La2ZnPdO6 (R3) by ML-r²SCAN -> minimum lattice contribution to the thermal conductivity 1.11 W/mK
W14H30As8O4Pt (P-1) by ML-r2SCAN+rVV10 -> minimum lattice contribution to the thermal conductivity 0.807 W/mK